Approximate values: calculated results with some random noise added.

Based on approximate HSE06, the pairing energy (positive = bound) for neutral defects for a pair made of a substitutional magnesium impurity at the gallium site and a substitutional tin impurity at the gallium site in β-gallium oxide is estimated at 4.10 eV.
The approximate HSE06 pairing energy (positive = bound) for neutral defects for a pair made of a substitutional aluminum impurity at the magnesium site and the oxygen vacancy in rock salt magnesium oxide is -0.05 eV.
Estimated pairing energy (positive = bound) for neutral defects for In on Si's site next to P on Si's site in diamond cubic Si (Fd-3m) (approximate HSE06): about 1.5 eV.
Entry for an oxygen divacancy in tetragonal tin monoxide: approximate HSE06 pairing energy (positive = bound) for neutral defects = about 0.78 eV.
